# Surrogate-model predictions (not first-principles results)

According to ML-r2SCAN+rVV10 with HSE06 band edges, SrSnO₃(001) covered by CuPd(110) has a φBn of 0.66 eV. According to ML-DFT (r2SCAN), the (001) Y₅Pd₃ surface (P4/ncc, No. 130) has a WF of 3.28 eV. According to an ML model of the study of adsorption in HSE06+D4 (starting from r2SCAN's structures), the (331) surface of Sn8Te21S3 (F-43c) has a ΔE_ads(OH) at the HSE06-D4 level of 0.30 eV. According to ML-DFT (r2SCAN), MgAl₂Tl₂InF₁₁ (Pmma, No. 51) has an effective hole mass of 6.0 m_0.